Estimates for ideal, clean interfaces

Ni (110) on cubic GeTe (100); ML-estimated r2SCAN+rVV10 (remark: this method failed a lab check: work of separation); work of separation 2.6 J/m²
ScPd₃ (110) on Ba₃As₁₄ (010); ML-estimated r2SCAN+rVV10 (remark: this method failed a lab check: work of separation); work of separation 1.9 J/m²
Pt₆Si₅ (001) on Cu₂GeTe₃ (101); ML-estimated r2SCAN+rVV10; work of separation 1.8 J/m²
P-1 CaGe2O5(010) on P63mc CdS(10-10); ML-estimated r2SCAN+rVV10; work of separation 0.8 J/m²
LaMg (110) on rock-salt NbN (100); ML-estimated r2SCAN+rVV10; work of separation 2.1 J/m²
Cd (0001) on Nd₂O₂S (0001); ML-estimated r2SCAN+rVV10 (remark: this method failed a lab check: work of separation); work of separation 0.6 J/m²
β-Co (100) on Li₃P (101̄0); ML-estimated r2SCAN+rVV10 (remark: this method failed a lab check: work of separation); work of separation 1.8 J/m²
I41/amd Mo2N(001) on P6222 NbGe2(0001); ML-estimated r2SCAN+rVV10; work of separation 3.5 J/m²
Zn(0001) on LaOBr(001) (matlockite structure); ML-estimated r2SCAN+rVV10 (remark: this method failed a lab check: a work of adhesion's change between two substrates); work of separation 0.3 J/m²
Ag₂F (011̄1) on YAg (110); ML-estimated r2SCAN+rVV10; work of separation 3.1 J/m²
NdGa₂ (0001) on YSi (010); ML-estimated r2SCAN+rVV10; work of separation 2 J/m²
BaO (001)–Cd (0001) interface; ML-estimated r2SCAN+rVV10 (remark: this method failed a lab check: a work of adhesion's change between two substrates); work of separation 0.7 J/m²
Pa (110) on Ta₅B₆ (010); ML-estimated r2SCAN+rVV10; work of separation 4.7 J/m²
Ta₅Si₃ (101) on TiRe (110); ML-estimated r2SCAN+rVV10; work of separation 4.8 J/m²
PdAs₂ (111) on Zr (0001); ML-estimated r2SCAN+rVV10; work of separation 3.7 J/m²
β-Co (110) on RuAl (110); ML-estimated r2SCAN+rVV10; work of separation 4.3 J/m²
P21/c Ba2TiO4(10-1) on Cmcm Ta3N5(001); ML-estimated r2SCAN+rVV10; work of separation 1.7 J/m²
F-43m AlAs(110) on P4mm BaTiO3(100); ML-estimated r2SCAN+rVV10; work of separation 1 J/m²
Cr (111) on InP (111)A; ML-estimated r2SCAN+rVV10 (remark: this method failed a lab check: work of separation); work of separation 3.3 J/m²
P63/mmc WB2(0001) on I41/a AgTcO4(101); ML-estimated r2SCAN+rVV10 (remark: this method failed a lab check: work of separation); work of separation 3.5 J/m²
BaS₃ (001) on cubic GeTe (100); ML-estimated r2SCAN+rVV10; work of separation 0.3 J/m²
HgIn (101̄4) on Ti (101̄0); ML-estimated r2SCAN+rVV10; work of separation 2.7 J/m²
Pd₃Te₂ (110) on NbAs (103); ML-estimated r2SCAN+rVV10; work of separation 1.8 J/m²
Fm-3m Rh2P(110) on Cmcm Pd3Te2(010); ML-estimated r2SCAN+rVV10; work of separation 2.3 J/m²